Estimated by a model fitted to DFT

{"compound": "monoclinic hafnium oxide", "space_group": "P2_1/c", "system": "complex formed by an interstitial K atom and a F substitutional on O", "method": "estimated HSE", "Eb ((F_O-K_i)^{-2} from F_O^{-1} + K_i^{-1}, energy released on pairing) [eV]": 0.69}